Machine-learning estimates for real and hypothetical materials (not first-principles results).

When F-43m ZnS(110) on Fd-3m Si(111), fit 2 is calculated with ML-r²SCAN+rVV10 (remark: this method failed a lab check), the work of separation is 1.5 J/m².
We ran ML-r²SCAN+rVV10 on Pm-3m FeCo(110) on P63/m Si3N4(10-10) (remark: this method failed a lab check) and found that its work of separation is 2.8 J/m².
We ran ML-r²SCAN+rVV10 on the hexagonal Mg(0001)/tetragonal BaAu₂O₄(112) interface (remark: this method failed a lab check) and found that its work of separation is 5.0 J/m².
When Fm-3m BaSe(100) on R-3m B6O(01-12) is calculated with ML-r²SCAN+rVV10 (remark: this method failed a lab check), the work of separation is 1.2 J/m².
We ran ML-r²SCAN+rVV10 on Pnma CaZrO3(001) on P21/m ZrS3(001) (remark: this method failed a lab check) and found that its work of separation is 0.4 J/m².
We ran ML-r²SCAN+rVV10 on the orthorhombic PtSi(101)/delafossite PtCoO₂(0001) interface, fit 4 (remark: this method failed a lab check) and found that its work of separation is 5.1 J/m².
We ran ML-r²SCAN+rVV10 on the monoclinic Ta₂Se₃(101̄)/orthorhombic MoP₂(010) interface (remark: this method failed a lab check) and found that its work of separation is 0.5 J/m².
We ran ML-r²SCAN+rVV10 on the orthorhombic CaMnO₃(100)/cubic BeSe(110) interface (remark: this method failed a lab check) and found that its work of separation is 1.8 J/m².